Neural-network predictions for real and hypothetical materials

We ran ML-r²SCAN on Bi$_3$Al$_5$O$_{12}$ [#230] (remark: without LO-TO splitting) and found that its top optical phonon is 821 cm-1.